Properties predicted by machine learning for known or invented materials:

We ran ML-r2SCAN+rVV10 on amorphous 51B2O3–27La2O3–14Ta2O5–8Bi2O3 (mol%) (remark: a learned potential made the glass) and found that its formation energy E_f is -2.91 eV per atom.

We ran ML-r2SCAN+rVV10 on amorphous Si25As44Te31 (remark: a learned potential made the glass) and found that its formation energy E_f is 0.06 eV per atom.

When amorphous Ge16Sb11Se49S24 is calculated with ML-r2SCAN+rVV10 (remark: a learned potential made the glass), the formation energy E_f is -0.14 eV per atom.

We ran ML-r2SCAN+rVV10 on amorphous Nb55Si10Te35 (remark: a learned potential made the glass) and found that its formation energy E_f is -0.26 eV per atom.

We ran ML-r2SCAN+rVV10 on amorphous Si53La47 oxynitride with 39% N (remark: a learned potential made the glass) and found that its formation energy E_f is -2.62 eV per atom.

When amorphous Si70N30 (2.700 g/cc) is calculated with ML-r2SCAN+rVV10 (remark: a learned potential made the glass), the formation energy E_f is -0.37 eV per atom.

When amorphous Hf0.56Sc0.23Al0.21O1.431N0.233 is calculated with ML-r2SCAN+rVV10 (remark: a learned potential made the glass), the formation energy E_f is -3.35 eV per atom.

We ran ML-r2SCAN+rVV10 on amorphous Si0.87Y0.13O1.766N0.113 (remark: a learned potential made the glass) and found that its formation energy E_f is -2.93 eV per atom.

We ran ML-r2SCAN+rVV10 on amorphous Zr0.61Ti0.39O0.938N0.708 (remark: a learned potential made the glass) and found that its formation energy E_f is -2.68 eV per atom.

When amorphous Al71Ba29 oxide is calculated with ML-r2SCAN+rVV10 (remark: a learned potential made the glass), the formation energy E_f is -3.25 eV per atom.

When amorphous Sb15Sn16Te69 is calculated with ML-r2SCAN+rVV10 (remark: a learned potential made the glass), the formation energy E_f is -0.01 eV per atom.

We ran ML-r2SCAN+rVV10 on amorphous Y34Te25Se41 (remark: a learned potential made the glass) and found that its formation energy E_f is -1.35 eV per atom.

When amorphous Cu60La40 oxynitride with 48% N is calculated with ML-r2SCAN+rVV10 (remark: a learned potential made the glass), the formation energy E_f is -1.57 eV per atom.

When amorphous Al63Ca37 oxide is calculated with ML-r2SCAN+rVV10 (remark: a learned potential made the glass), the formation energy E_f is -3.28 eV per atom.

When amorphous Sb11Te73Ge16 is calculated with ML-r2SCAN+rVV10 (remark: a learned potential made the glass), the formation energy E_f is 0.06 eV per atom.

We ran ML-r2SCAN+rVV10 on amorphous Si69Ba23Zr8 oxide (remark: a learned potential made the glass) and found that its formation energy E_f is -3.14 eV per atom.

We ran ML-r2SCAN+rVV10 on amorphous As42Ge54S4 (remark: a learned potential made the glass) and found that its formation energy E_f is 0.09 eV per atom.

When amorphous 90.1TiO2–4.7La2O3–5.2ZrO2 (mol%) is calculated with ML-r2SCAN+rVV10 (remark: a learned potential made the glass), the formation energy E_f is -3.38 eV per atom.

When amorphous Ge12Sb5S59Te24 is calculated with ML-r2SCAN+rVV10 (remark: a learned potential made the glass), the formation energy E_f is -0.05 eV per atom.

We ran ML-r2SCAN+rVV10 on amorphous 89SiO2–11TeO2 (mol%) (remark: a learned potential made the glass) and found that its formation energy E_f is -2.78 eV per atom.

We ran ML-r2SCAN+rVV10 on amorphous Sb29Se27Te44 (remark: a learned potential made the glass) and found that its formation energy E_f is -0.04 eV per atom.

When amorphous Hf0.33Al0.25La0.24Nb0.18O0.738N0.738 is calculated with ML-r2SCAN+rVV10 (remark: a learned potential made the glass), the formation energy E_f is -2.48 eV per atom.

When amorphous Al0.93W0.07O1.167N0.292 is calculated with ML-r2SCAN+rVV10 (remark: a learned potential made the glass), the formation energy E_f is -2.74 eV per atom.

When amorphous Ge42S17Nb37Se4 is calculated with ML-r2SCAN+rVV10 (remark: a learned potential made the glass), the formation energy E_f is -0.33 eV per atom.